Surrogate-model predictions

{"compound": "Nb3Au(110) on top of YAg(110)", "method": "ML-estimated r2SCAN+rVV10", "work of separation (WoS) [J/m^2]": 3.2}
{"compound": "CoGa3(111) on top of Cu3Au(111)", "method": "ML-estimated r2SCAN+rVV10", "work of separation (WoS) [J/m^2]": 2.4}
{"compound": "Fm-3m Pt(100) on P4/nmm LaOF(101)", "method": "ML-estimated r2SCAN+rVV10", "remark": "this method failed a lab check: work of separation", "work of separation (WoS) [J/m^2]": 1.3}
{"compound": "Ta(110) on top of Fe3O4(110)", "method": "ML-estimated r2SCAN+rVV10", "work of separation (WoS) [J/m^2]": 3.7}
{"compound": "ScPt3(110) on top of GaAs(110)", "method": "ML-estimated r2SCAN+rVV10", "remark": "this method failed a lab check: work of separation", "work of separation (WoS) [J/m^2]": 2.7}
{"compound": "MoN(11-20) on top of Ti2O(10-10)", "method": "ML-estimated r2SCAN+rVV10", "work of separation (WoS) [J/m^2]": 5.3}
{"compound": "Au(100) on top of Rh2S3(001)", "method": "ML-estimated r2SCAN+rVV10", "remark": "this method failed a lab check: work of separation", "work of separation (WoS) [J/m^2]": 1.8}
{"compound": "Ir(110) on top of ZrTe(11-20)", "method": "ML-estimated r2SCAN+rVV10", "work of separation (WoS) [J/m^2]": 3.9}